Task: estimate the ML-DFT-r2SCAN result for CaNb2N4 in P-1.
Answer: bulk modulus B_0 124 GPa

Task: estimate the ML-DFT-r2SCAN result for LiBi2GaO in P4/mmm.
Answer: bulk modulus B_0 59 GPa

Q: What does ML-DFT-r2SCAN give for LiBa2In6 in Pmm2?
A: The bulk modulus B_0 is 33.9 GPa.

Q: What does ML-r²SCAN+rVV10 give for Sr2AgSn3P2O13 in C2/m?
A: The bulk modulus B_0 is 94 GPa.

Q: What does ML-DFT-r2SCAN give for Ba3Cu4P2 in P-3m1?
A: The bulk modulus B_0 is 48.6 GPa.

Task: estimate the ML-DFT-r2SCAN result for Gd2Ge2O7 in P21.
Answer: bulk modulus B_0 112 GPa

Q: What does ML-DFT-r2SCAN give for Ba6SnAsPdRh5 in P3m1?
A: The bulk modulus B_0 is 38.9 GPa.

Task: estimate the ML-r²SCAN+rVV10 result for ordered BeTe0.8Se0.2 in R3m.
Answer: bulk modulus B_0 64 GPa